Approximate values from a learned model for possibly hypothetical materials (not first-principles results)

Calculations on a MoNi₃/β-Ga₂O₃(001) Schottky contact with ML-r²SCAN with HSE06 band edges (remark: this method failed a lab check) yield an n-type SBH of 0.69 eV.
With ML-HSE06, we obtain for the (101) surface of BaGa4Sb2O12 in I4/m (from the bulk band edges) an IP of 7.40 eV.
With ML-HSE06, we obtain for ZnAlTe₂ in No. 122 a high-frequency dielectric constant ε∞ of 7.35.
With ML-r2SCAN, we obtain for a Ti₃Pd₅/AlGaN₂(000-1) Schottky contact an areal energy density of the interface of 0.74 J m⁻².
Calculations on the interface between a-AlNO₄ and InP with ML-r²SCAN with hybrid band edges (remark: a learned potential made the glass; this method failed a lab check) yield a ΔEc (AlNO₄ relative to InP) of 3.14 eV.
Calculations on amorphous Al82Zr18 oxide with ML-r²SCAN+rVV10 (remark: a learned potential made the glass) yield a material density of 3.69 g cm⁻³.
Calculations on 1L-h-BN on a Pt(111) electrode with ML-r²SCAN+rVV10 with HSE06 band edges (remark: this method failed a lab check) yield an n-type SBH of 3.94 eV.
Calculations on Cr₂Mn₅C₂ in No. 12 with ML-r2SCAN yield a plasma frequency of 1.89 eV.
With ML-r2SCAN, we obtain for Au5AgZn4 in P4/mmm a plasma frequency of 8.47 eV.
Calculations on a Pd₂Ni₇(0001) slab in No. 162 with ML-r2SCAN yield a surface energy γ of 1.64 J m⁻².
With ML-r²SCAN+rVV10 with HSE06 band edges, we obtain for 1L-Sb₂Te₃ on a CoSi₂(110) electrode (remark: this method failed a lab check) an n-type SBH of -0.12 eV.
With ML-r²SCAN+rVV10 with HSE06 band edges, we obtain for monolayer BiOCl on W(111) (remark: this method failed a lab check) an n-type SBH of -0.55 eV.
Calculations on a cubic Ni(111)/orthorhombic Sb₂S₃(100) stack with ML-r²SCAN+rVV10 (remark: this method failed a lab check) yield a work of separation W_sep of 1.72 J m⁻².
Calculations on monolayer MoSSe (Se side down) on CoSi2(111) with ML-r²SCAN+rVV10 yield a rigid work of separation of 0.39 J m⁻².
With ML-r²SCAN+rVV10, we obtain for amorphous Ti-Si-B-O-N (cation ratio Ti:Si:B = 80:14:6, N/(N+O) = 0.27) (remark: a learned potential made the glass) a Young's modulus of 138 GPa.
Calculations on MgW on amorphous HfO2 with ML-r2SCAN (remark: a learned potential made the glass) yield an unrelaxed work of adhesion of 2.02 J m⁻².
With ML-HSE06 + spin-orbit coupling, we obtain for Al0.875Ga0.125As/GaAs0.9375Sb0.0625 on GaAs(110) (remark: this method failed a lab check) a ΔEc (GaAs₀.₉₃₇₅Sb₀.₀₆₂₅ relative to Al₀.₈₇₅Ga₀.₁₂₅As) of -0.18 eV.
Calculations on amorphous zinc gallium indium oxide (Zn₀.₇₁Ga₀.₁₆In₀.₁₃O₁.₁₄₅) with ML-r²SCAN+rVV10 (remark: a learned potential made the glass) yield a material density of 5.69 g cm⁻³.
With ML-r²SCAN+rVV10, we obtain for Li₂RhSb in No. 216 a plasma frequency of 6.46 eV.
Calculations on amorphous SiO2/HfO2 with an oxide layer of 75% Ta and 25% Lu with ML-r2SCAN (remark: a learned potential made the glass; this method failed a lab check; the HfO2 is largely crystalline) yield a ΔVth of -0.084 V.
Calculations on Er₂FeAl₈ in No. 123 with ML-r2SCAN (remark: without LO-TO splitting) yield a highest-frequency Γ mode without LO–TO splitting of 367 cm⁻¹.
With ML-r2SCAN, we obtain for a CaTiGe₂Se₆(100) slab in No. 57 an IP of 5.33 eV.
Calculations on the interface between a-Ti₀.₈Mg₀.₂O₁.₅₄N₀.₁₇ and GaN with ML-r²SCAN with hybrid band edges (remark: a learned potential made the glass; this method failed a lab check) yield a ΔEc (Ti₀.₈Mg₀.₂O₁.₅₄N₀.₁₇ relative to GaN) of 0.54 eV.
Calculations on substitutional N on the O site in ordered Hf₀.₈₇₅Zr₀.₁₂₅O₂ in No. 2 (in the growth that favours it most) with ML-r²SCAN with HSE06 band edges (remark: further charges may be stable) yield a defect formation energy E^f for a mid-gap Fermi level of 1.04 eV.
With an ML model of a dielectric-dependent hybrid + spin-orbit coupling, we obtain for the interface of NaNb₀.₂₅Ta₀.₇₅O₃ with NaNbO₃ on LSAT(001) (remark: this method failed a lab check) a ΔEc (NaNbO₃ relative to NaTa₀.₇₅Nb₀.₂₅O₃) of -0.50 eV.
With ML-r2SCAN, we obtain for NiScPtGa in No. 216 a plasma frequency of 5.33 eV.
With ML-r2SCAN, we obtain for a Ti₃Rh₅/AlGaAs₂(110) Schottky contact an areal energy density of the interface of 0.76 J m⁻².
With ML-r2SCAN, we obtain for Re2P on Si(001), with segregated Cl an areal energy density of the interface of 1.20 J m⁻².
Calculations on a neutral vacant O site in NiRh₂ZrO₆ in No. 146 (O-rich) with ML-r²SCAN+U yield a formation enthalpy of 3.77 eV.
With ML-r2SCAN, we obtain for Hf₇V₂Ge₇S₂₉O₈ in No. 2 (at 300 K) an isotopically pure κph of 2.69 W m⁻¹ K⁻¹.
Calculations on a KNO₃(11-20) slab in No. 160 with ML-r2SCAN yield a surface energy γ of 0.18 J m⁻².
With ML-r²SCAN+U, we obtain for Sr₃Hf₂VO₉ in No. 12 a mh* of 5.9 m₀.